- Os2CoRe (130) surface (space group Cmcm): an ML model of the study of adsorption in HSE06+D4 (starting from r²SCAN's structures) ΔE_ads of H (HSE06-D4) -0.99 eV
- silicon strontium magnesium oxide glass (Sr/(Si+Sr+Mg) = 0.12, Mg/(Si+Sr+Mg) = 0.05): an ML model of a learned potential volumetric mass density 2.51 g/cm^3
- 9R copper, manganese dissolved at low concentration: ML-r²SCAN+rVV10 enthalpy of solution from the pure element 0.26 eV
- Sr2LiSi3 (space group Fddd): ML-r²SCAN estimated electronic band gap 0.00 eV
- As4GeSb2Te (space group I-42m), Sb_Te + Te_Sb antisite pair, charge: 0: ML-r²SCAN+rVV10 close anti-site pair energy 0.22 eV
- InP/Al0.25Ga0.75As0.5Sb0.5 on InP(001): ML-HSE06+SOC (remark: this method failed a lab check) valence band step from Al0.25Ga0.75As0.5Sb0.5 to InP -0.72 eV
- Ga3Mg (111) surface (space group Pm-3m): ML-r²SCAN *HCOO adsorption energy ΔE from r2SCAN -2.13 eV
- Ni3Nb4 (space group I4/mmm): ML-r²SCAN αV/3 at 300 K 8.0 ×10⁻⁶ K⁻¹
- RhNiSi4 (space group P21/c): ML-r²SCAN heat of formation -0.38 eV per atom
- Hf5Si3 (space group Cmmm): ML-r²SCAN plasma energy ħω_p 3.16 eV
- ZnAl2Te4 (001) grown on BaSnO3 (100), fit 3: ML-r²SCAN+rVV10 (remark: this method failed a lab check) work of separation 1.50 J/m^2
- C20H22Br2N2O2 (space group P-1): ML-r²SCAN+rVV10 hole effective mass mh* 7.0 mₑ
- VIn3LaSr3S12 (space group Amm2): ML-r²SCAN estimated electronic band gap 0.27 eV
- Pr2CuFeO6 (space group P21/c): ML-r²SCAN+U hole effective mass mh* 0.66 mₑ
- Fe9S8 (space group P1), at T = 300 K: ML-r²SCAN κL (isotopically pure) 3.20 W/(m K)
- interface between Co (0001) and LiGaO2 (100): ML-r²SCAN+rVV10 with HSE06 band edges Ec − EF at the interface 1.72 eV